ML estimates for possibly hypothetical materials.

compound, space group, functional, static dielectric constant κ
Zr3TiGe4O12, Pm, ML-r²SCAN, 18.0
InZnAgS3, Cm, ML-r²SCAN and r²SCAN+rVV10, 9.2